| crystal | symmetry | case | method | remark | result |
|---|---|---|---|---|---|
| Sr(111)–rock salt-structured NbC(001) interface | - | - | ML-r²SCAN+rVV10 | this method failed a lab check | interfacial work of separation 1.4 J/m2 |
| triclinic In$_{20}$H$_{18}$CdBr$_8$O$_{10}$ | P-1 | - | ML-hybrid DFT (HSE06) | - | predicted energy band gap 2.1 eV |
| hexagonal Mo$_3$WSe$_8$ | P-6m2 | - | ML-r²SCAN+rVV10 | without LO-TO splitting | top zone-centre optical mode 370 1/cm |
| monoclinic MoU$_2$K$_2$O$_{10}$ | P2$_1$/c | - | ML-DFT (r2SCAN) | - | hole effective mass m$_p$* 6 m_0 |
| S-Te-Ge glass (29 at.% Te and 25 at.% Ge, balance S) | - | - | an ML model of a learned potential | - | density ρ 3.6 g/cc |
| Ba5Au2 | C2/c | (201) surface | ML-DFT (r2SCAN) | - | work function φ 2.3 eV |
| cubic Mg$_4$Te$_3$S | F-43m | tellurium-on-magnesium antisite defect (TeMg) | ML-hybrid DFT (HSE06) | further charges may be stable | charge-state transition level (0/+) referenced to the VBM 0.9 eV |
| CaLa2O4 | Cmcm | (310) surface | ML-RPBE | - | RPBE ΔE$_{ads}$(*N) 1.6 eV |
| monoclinic RhSbP | P2$_1$/c | oxygen substitutional on phosphorus (OP) | ML-r²SCAN with HSE06 band edges | further charges may be stable | charge-state transition level (0/+) referenced to the VBM 0.3 eV |
| interface of Al$_x$Ga$_{1-x}$P (x = 0.1875) with Al$_x$Ga$_{1-x}$As (x = 0.3125) on a (110) GaAs$_{0.5}$P$_{0.5}$ substrate | - | - | ML-HSE06+SOC | this method failed a lab check | conduction-band offset (Al$_{0.3125}$Ga$_{0.6875}$As minus Al$_{0.1875}$Ga$_{0.8125}$P) 0.0 eV |
| Al2Ge2O7 | C2/c | temperature: 300 | ML-DFT (r2SCAN) | - | isotropic average of the lattice thermal conductivity tensor at room temperature without isotopic disorder (phonon Boltzmann equation, r2SCAN meta-GGA) 12 W/mK |
| orthorhombic HgAg$_2$SiS$_4$ | Pmn2$_1$ | fluorine interstitial (F$_{i}$), defect formation energy minimized over growth conditions | ML-r²SCAN with HSE06 band edges | further charges may be stable | defect formation energy at mid-gap 1.1 eV |
| monolayer MoS$_2$ in contact with VSe$_2$ | - | - | ML-r²SCAN+rVV10 | - | unrelaxed W$_{sep}$ 0.3 J/m2 |
| orthorhombic MnNi$_4$O$_5$(0 1 0) | Immm | - | an ML model of the study of adsorption in HSE06+D4 (starting from r²SCAN's structures) | - | H adsorption energy (HSE06+D4) 0.4 eV |
| Ca2PdSb | P21/m | - | ML-r²SCAN+rVV10 | - | bulk modulus B 51 GPa |
| PbZr3O8 | P2 | - | an ML model of a calculation of effective masses (r²SCAN on HSE06's structure, without spin-orbit coupling) | - | average hole effective mass 4 m_0 |
| Bi3O2Se3 | I4/mmm | - | ML-r²SCAN, quasi-harmonic to first order | - | r2SCAN-calculated average linear thermal expansivity at room temperature 17 ppm/°C |
| tungsten indium tin oxide glass (In/(W+In+Sn) = 0.39, Sn/(W+In+Sn) = 0.21) | - | - | ML-r²SCAN+rVV10 | a learned potential made the glass | ΔE$_f$ -2.0 eV atom⁻¹ |
| tetragonal TiSr$_2$SiO$_6$ | P4/mmm | - | ML-DFT (PBEsol) | - | ε(0) 69 |
| Ba2CaSnO4 | P2/m | Ba and Sn on each other's sites, charge: 0 | ML-r²SCAN+rVV10 | - | E$_f$ (close antisite pair) 0.1 eV |
| hexagonal NiAs(10-11) on top of cubic Ge(110), coincidence cell 4 | - | - | ML-r²SCAN+rVV10 with HSE06 band edges | this method failed a lab check | electron Schottky barrier 0.7 eV |
| Hf3ZrN | Cm | - | ML-DFT (r2SCAN) | - | bulk modulus B 137 GPa |
| La2Ti6Mn2Sn4O23 | P-1 | - | ML-DFT (r2SCAN) | - | electron effective mass m* 5 m_0 |
| orthorhombic Be$_2$GeS$_4$(0 1 0) | Pmn2$_1$ | - | ML-DFT (r2SCAN) | - | surface energy γ 0.4 J/m2 |
| cubic Mg$_4$BaTe$_5$(2 1 0) | P2$_1$3 | from the bulk band edges | ML-r²SCAN+rVV10 | - | IP 5.6 eV |
| interface of In$_{0.25}$Al$_{0.75}$As$_{0.125}$P$_{0.875}$ with InAs on a (001) GaAs substrate | - | - | ML-HSE06+SOC | this method failed a lab check | valence-band offset (In$_{0.25}$Al$_{0.75}$As$_{0.125}$P$_{0.875}$ minus InAs) -1.1 eV |
| Cd2Cr3AsS8 | P4332 | (100) surface | ML-DFT (r2SCAN) | - | ΔE_H$_2$O* (r2SCAN) -0.9 eV |
| monoclinic Li$_2$C$_2$O$_4$ | P2$_1$/c | boron substitutional on carbon (BC) | ML-r²SCAN with HSE06 band edges | further charges may be stable | charge-state transition level (0/+) referenced to the VBM 1.5 eV |
| monoclinic Sn$_8$TeSe$_3$I$_8$ | Cc | - | ML-hybrid DFT (HSE06) | - | predicted energy band gap 1.5 eV |
| monoclinic Cu$_{21}$Fe$_3$LaO$_{19}$ | C2 | - | ML-hybrid DFT (HSE06) | - | electronic dielectric constant 5.6 |
| monolayer ZrNCl in contact with W(100) | - | - | ML-r²SCAN+rVV10 with HSE06 band edges | this method failed a lab check | electron Schottky barrier -0.2 eV |
| interface of SrSnO$_3$ with NaTa$_x$Nb$_{1-x}$O$_3$ (x = 0.5) on a (001) SrTiO$_3$ substrate | - | - | an ML model of a dielectric-dependent hybrid+SOC | this method failed a lab check | conduction-band offset (NaTa$_{0.5}$Nb$_{0.5}$O$_3$ minus SrSnO$_3$) -0.4 eV |